Estimates for ideal, clean interfaces

- film of Cr (110) on Li2SiO3 (100): ML-estimated r2SCAN+rVV10 (remark: this method failed a lab check: a work of adhesion's change between two substrates) work of separation (WoS) 0.73 J m⁻²
- Pnma ZrGe(010) on R-3m KDyS2(0001): ML-estimated r2SCAN+rVV10 (remark: this method failed a lab check: work of separation) work of interfacial separation 0.67 J m⁻²
- AlAs (100) on top of LaInO3 (100): ML-estimated r2SCAN+rVV10 work of interfacial separation 1.62 J m⁻²
- AlB2 (0001) on top of SrMg2N2 (0001): ML-estimated r2SCAN+rVV10 (remark: this method failed a lab check: work of separation) work of interfacial separation 1.34 J m⁻²
- HfSiS (001) on top of SrMg (100): ML-estimated r2SCAN+rVV10 work of interfacial separation 1.1 J m⁻²
- FeAl3Si2 (100) on top of Cu2ZnSiS4 (110): ML-estimated r2SCAN+rVV10 (remark: this method failed a lab check: work of separation) work of interfacial separation 0.87 J m⁻²
- MnPd (110) on top of CaMg2As2 (10-11): ML-estimated r2SCAN+rVV10 (remark: this method failed a lab check: work of separation) work of interfacial separation 1.43 J m⁻²
- cubic ZnS (110) on top of Sr3P2O8 (01-15): ML-estimated r2SCAN+rVV10 work of interfacial separation 0.73 J m⁻²
- ScS (100) on top of NbFeSb (100): ML-estimated r2SCAN+rVV10 (remark: this method failed a lab check: work of separation) work of interfacial separation 1.74 J m⁻²
- KYS2 (0001) on top of TbPO4 (100): ML-estimated r2SCAN+rVV10 work of interfacial separation 0.34 J m⁻²
- film of Co (0001) on YAlO3 (100): ML-estimated r2SCAN+rVV10 (remark: this method failed a lab check: a work of adhesion's change between two substrates) work of separation (WoS) 1.38 J m⁻²
- ZrW2 (100) on top of Cu6Sn5 (001): ML-estimated r2SCAN+rVV10 work of interfacial separation 3.89 J m⁻²